- tetragonal TaPaK₂O₆ (space group P4mm): ML-r2SCAN meta-GGA elastic anisotropy index Aᵁ 1.1